Task: estimate the ML-r²SCAN+rVV10 result for TiN(001) on WO3(−101) (monoclinic tungsten trioxide structure) (remark: this method failed a lab check).
Answer: ideal work of separation (W_sep) 1.20 J/m²

Task: estimate the ML-HSE06 on a learned potential's paths result for oxygen diffusion via vacancies in tetragonal Bi2OTe2 (space group P4/nmm) (ion charge: -2, path: the easiest).
Answer: migration barrier Em 0.53 eV

Q: What does ML-r²SCAN give for orthorhombic Fe2CuSi3 (space group Pnma)?
A: The E_form is -0.13 eV atom⁻¹.

Task: estimate the ML-HSE06+SOC result for an InAsP (31.25% P)/In0.25Al0.1875Ga0.5625Sb heterostructure on a (001) InAs0.6875P0.3125 substrate (remark: this method failed a lab check).
Answer: valence band lineup (InAs0.6875P0.3125 measured from In0.25Al0.1875Ga0.5625Sb) -0.82 eV